chalcopyrite silver aluminum telluride
functional: ML-HSE06 with spin-orbit coupling where it matters, over all directions
mean electron effective mass: 0.151 electron masses

Bi5As11O23 (P1)
functional: ML-r2SCAN+rVV10
mean electron effective mass: 1.97 electron masses

MnZrSnO6 (P4_2nm)
functional: ML-r2SCAN+rVV10
mean electron effective mass: 1.25 electron masses

RbInP2S6 (P-1)
functional: ML-r²SCAN
mean electron effective mass: 0.62 electron masses

Cs2KInSb2 (Ibam)
functional: ML-r2SCAN+rVV10
mean electron effective mass: 0.56 electron masses

Li2ScAl3Cu2S8 (P-1)
functional: ML-r²SCAN
mean electron effective mass: 1.41 electron masses

CdAl2As2Te (Cmc2_1)
functional: ML-r²SCAN
mean electron effective mass: 0.171 electron masses

PbMg8Hg3S12 (P1)
functional: ML-r2SCAN, without spin-orbit coupling, over all directions
mean electron effective mass: 0.36 electron masses

P8Pd3Pt3Br6O6 (Pnma)
functional: ML-r²SCAN
mean electron effective mass: 1.76 electron masses

Cs2LiCuH4 (Fddd)
functional: ML-r²SCAN
mean electron effective mass: 0.62 electron masses

InRhS3 (R3m)
functional: ML-r²SCAN
mean electron effective mass: 0.82 electron masses

TiSb3C8N8H20F24 (P1)
functional: ML-r2SCAN+rVV10
mean electron effective mass: 13.3 electron masses

C7H16N2O (P2_12_12)
functional: ML-r2SCAN+rVV10
mean electron effective mass: 2.17 electron masses

K2OsO2(OH)4 (I4/mmm)
functional: ML-r²SCAN
mean electron effective mass: 2.9 electron masses

AcInSe2 (I4_1/amd)
functional: ML-r²SCAN
mean electron effective mass: 0.37 electron masses

RbMg4Sn2Bi (Ccc2)
functional: ML-HSE06 with spin-orbit coupling where it matters, over all directions
mean electron effective mass: 0.250 electron masses